Surrogate-model predictions for known or invented materials (not simulated directly):

Crystal & Symmetry & System & Method & Remark & Result \\
\hline
ZnCaSbH & P3m1, trigonal & (11$\bar{2}$0) face, from the bulk band edges & ML-DFT-HSE06 & - & IP 4.30 eV \\
amorphous Nb$_{2}$O$_{5}$-TiO$_{2}$-BaO-SiO$_{2}$ (30.7 mol% Nb$_{2}$O$_{5}$, 20.9 mol% BaO and 14.4 mol% SiO$_{2}$, balance TiO$_{2}$) & - & - & ML-r²SCAN with HSE06's shift & a learned potential made the glass; this method failed a lab check & predicted Tauc bandgap E$_{g}$ 4.27 eV \\
a-Al$_{0.9}$Ta$_{0.1}$O$_{1.6}$/ML tungsten diselenide interface & - & - & ML-r²SCAN with hybrid band edges & a learned potential made the glass; this method failed a lab check & CBO (Al$_{0.9}$Ta$_{0.1}$O$_{1.6}$ relative to WSe$_{2}$) 1.41 eV \\
CoGa$_{5}$Y$_{3}$Si$_{12}$ & P$\bar{6}$2m, hexagonal & - & ML-DFT-r2SCAN & - & Drude plasma energy ħΩ_p 3.32 eV \\
amorphous Co74Hf26 & - & - & ML-DFT-r2SCAN & a learned potential made the glass & density 11.24 g/cm3 \\
rhodium(111) bonded to calcium titanate (100) & - & - & ML-r²SCAN+rVV10 with HSE06 band edges & - & n-type Schottky barrier 0.44 eV \\
tungsten(100)/ML arsenene & - & - & ML-r²SCAN+rVV10 & - & unrelaxed W$_{sep}$ 5.23 J/m^2 \\
amorphous Te$_{48}$As$_{28}$S$_{24}$ & - & - & ML-DFT-r2SCAN & a learned potential made the glass & static relative permittivity 20.8 \\
Ag2MgSiSe4 & I-42m & - & ML-r²SCAN and r²SCAN+rVV10 & - & ε(0) 8.5 \\
Sn$_{3}$Hf$_{8}$GeSb$_{28}$ & I4/mmm, tetragonal & - & ML-DFT-PBEsol & - & electrical resistivity at 300 K 35.7 μΩ-cm \\
titanium(0001)/ML platinum diselenide & - & - & ML-r²SCAN+rVV10 & - & unrelaxed W$_{sep}$ 3.93 J/m^2 \\
crystalline Ti$_{3}$AlN$_{4}$/a-HfO$_{2}$, interfacial oxygen 2 nm⁻² & - & - & ML-DFT-r2SCAN & a learned potential made the glass & rigid work of separation 3.75 J/m^2 \\
Mn3AlSb5 & P6/mmm & - & ML-DFT-r2SCAN & - & predicted E$_{g}$ 0.00 eV \\
amorphous HfO$_{2}$-SrO-B$_{2}$O$_{3}$ (39.3 mol% SrO and 12.4 mol% B$_{2}$O$_{3}$, balance HfO$_{2}$) & - & - & ML-r²SCAN+rVV10 & a learned potential made the glass & Young modulus 81 GPa \\
PtV$_{2}$Ta & P4$_{2}$/mmc, tetragonal & - & ML-DFT-r2SCAN & - & Drude plasma energy ħΩ_p 2.48 eV \\
K2NaInAs2 & Cmce & interstitial As & ML-DFT-HSE06 & further charges may be stable & charge-state transition level (+1/0) referenced to the VBM 0.58 eV \\
4H-SiC(0001) contacted by Zr$_{2}$Ag & - & - & ML-DFT-r2SCAN & - & interfacial energy γ 1.02 J/m^2 \\
face-centered cubic platinum & - & dilute Ge dopant & ML-DFT-r2SCAN & - & solution enthalpy referenced to the pure solute element -0.72 eV \\
Al$_{3}$La$_{5}$O & P6$_{3}$/mcm, hexagonal & O diffusing interstitially, path: the easiest & ML-r²SCAN on a learned potential's paths & - & migration barrier E$_{m}$ 0.92 eV \\
amorphous Ti$_{57}$Na$_{43}$ & - & - & ML-DFT-r2SCAN & a learned potential made the glass & formation energy 0.25 eV atom⁻¹ \\
orthorhombic zinc germanium nitride (010)/orthorhombic disilicon dinitride oxide (010), fit 2 & - & - & ML-r²SCAN+rVV10 with HSE06 band edges & - & valence-band offset (ZnGeN$_{2}$ minus Si$_{2}$N$_{2}$O) 0.47 eV \\
Sr2Pd & Pnma & (010) surface & ML-DFT-r2SCAN & - & work function φ 2.55 eV \\
ZrLa$_{3}$S$_{6}$ & R$\bar{3}$, rhombohedral & - & ML-DFT-HSE06 & - & predicted E$_{g}$ 0.49 eV \\
zinc(0001) bonded to Ti-terminated Ti$_{2}$SC(0001) & - & - & ML-r²SCAN+rVV10 & this method failed a lab check & work of interfacial separation per unit area 3.41 J/m^2 \\